{"formula": "WAu4Cu3", "sg": "I4/mmm", "xc": "ML-DFT (r2SCAN)", "longitudinal elastic wave velocity (vl) [km s⁻¹]": 3.7}